# Values estimated by a neural network for real and hypothetical materials (not calculations)

ML-r²SCAN run on tetragonal NaBa3SiS3 (P-42m, No. 111), neutral S vacancy (VS), S-rich finished: formation energy E_f = 4.82 eV
ML-r2SCAN+U run on triclinic AgCoF3 (P-1, No. 2), neutral Co vacancy (VCo), Co-rich finished: formation energy E_f = 3.58 eV
ML-r²SCAN run on trigonal MgNi3Cu2 (P-3m1, No. 164), neutral Cu vacancy (VCu), Cu-rich finished: formation energy E_f = 1.23 eV
ML-r²SCAN run on cubic LiCr2S4 (Fd-3m, No. 227), neutral Cr vacancy (VCr), Cr-rich finished: formation energy E_f = 4.92 eV
ML-r2SCAN+rVV10 run on Na4TiTe2O7·2H2O (P-4), neutral Na vacancy, Na-rich finished: formation energy E_f = 4.24 eV
ML-r²SCAN run on orthorhombic Y5In2Te2 (Cmce, No. 64), neutral In vacancy (VIn), In-rich finished: formation energy E_f = 2.78 eV
ML-r²SCAN run on tetragonal Bi2MoO6 (P-421m, No. 113), neutral O vacancy (VO), O-rich finished: formation energy E_f = 3.33 eV
ML-r²SCAN run on orthorhombic Sn5Ga2 (Ibam, No. 72), neutral Ga vacancy (VGa), Ga-rich finished: formation energy E_f = 0.66 eV
ML-r²SCAN run on orthorhombic Ga5As3Se3 (Pmm2, No. 25), neutral Se vacancy (VSe), Se-rich finished: formation energy E_f = 2.02 eV
ML-r2SCAN+rVV10 run on tetragonal Cd2SeS (P-4m2, No. 115), neutral Se vacancy (VSe), Se-rich finished: formation energy E_f = 2.90 eV
ML-r²SCAN run on tetragonal CaCr3La4N8 (I4/mmm, No. 139), neutral N vacancy (VN), N-rich finished: formation energy E_f = 1.24 eV
ML-r2SCAN+rVV10 run on orthorhombic Rb12Ag5CuSiV5Te20Se4 (F222, No. 22), neutral Ag vacancy (Vac_Ag), Ag-rich finished: formation energy E_f = 1.03 eV
ML-r²SCAN run on CuBe2GaTe4 (I-42m), neutral Cu vacancy, Cu-rich finished: formation energy E_f = 0.37 eV
ML-r²SCAN run on Hf5ZrO5 (C2/m), neutral O vacancy, O-rich finished: formation energy E_f = 5.75 eV
ML-HSE06 run on monoclinic Mg2Nb2O7 (C2/m, No. 12), neutral O vacancy (VO), O-rich finished: formation energy E_f = 5.52 eV
ML-r²SCAN run on orthorhombic BaZnRhTe3 (Pmma, No. 51), neutral Ba vacancy (VBa), Ba-rich finished: formation energy E_f = 4.61 eV
ML-r²SCAN run on monoclinic LiGaWSeO8 (P2, No. 3), neutral O vacancy (VO), O-rich finished: formation energy E_f = 1.42 eV
ML-r²SCAN run on Na2BiSbS4 (P2/m), neutral S vacancy, S-rich finished: formation energy E_f = 2.10 eV
ML-r2SCAN+rVV10 run on MgSe2 (P-3m1), neutral Se vacancy, Se-rich finished: formation energy E_f = 0.33 eV
ML-r²SCAN run on monoclinic RaMo3O10 (P21/c, No. 14), neutral Mo vacancy (VMo), Mo-rich finished: formation energy E_f = 11.10 eV
ML-r²SCAN run on NaScGaZr2N5 (R3m), neutral Na vacancy, Na-rich finished: formation energy E_f = 2.28 eV
ML-r2SCAN+rVV10 run on rhombohedral Pt2CuSb4 (R-3m, No. 166), neutral Sb vacancy (VSb), Sb-rich finished: formation energy E_f = 1.41 eV
ML-r²SCAN run on monoclinic Sr3GeO4 (P21/m, No. 11), neutral O vacancy (VO), O-rich finished: formation energy E_f = 5.08 eV
ML-r²SCAN run on orthorhombic Ti6BeGa4Ni8 (Cmm2, No. 35), neutral Ti vacancy (VTi), Ti-rich finished: formation energy E_f = 1.54 eV
ML-r²SCAN run on hexagonal Mn5BeV3ZnB8 (P63/mmc, No. 194), neutral Mn vacancy (Vac_Mn), Mn-rich finished: formation energy E_f = 1.91 eV
ML-r²SCAN run on orthorhombic Ti3Ir4Ge (Pmmm, No. 47), neutral Ir vacancy (VIr), Ir-rich finished: formation energy E_f = 1.49 eV
ML-r2SCAN+U run on orthorhombic YCrO3 (Pnma, No. 62), neutral Cr vacancy (VCr), Cr-rich finished: formation energy E_f = 7.27 eV
ML-r2SCAN+rVV10 run on tetragonal BaSrCaH2S2 (I4mm, No. 107), neutral S vacancy (VS), S-rich finished: formation energy E_f = 4.85 eV
ML-r²SCAN run on hexagonal Ca2Gd2O5 (P63/mmc, No. 194), neutral O vacancy (VO), O-rich finished: formation energy E_f = 6.46 eV
ML-r²SCAN run on monoclinic BaSr2Al6O12 (P21, No. 4), neutral O vacancy (VO), O-rich finished: formation energy E_f = 6.42 eV
ML-r2SCAN+U run on monoclinic RaMn2O(VO4)2 (C2, No. 5), neutral Ra vacancy (Vac_Ra), Ra-rich finished: formation energy E_f = 8.92 eV
ML-r²SCAN run on rhombohedral Ra3Hf2SnO9 (R3c, No. 161), neutral Ra vacancy (VRa), Ra-rich finished: formation energy E_f = 9.41 eV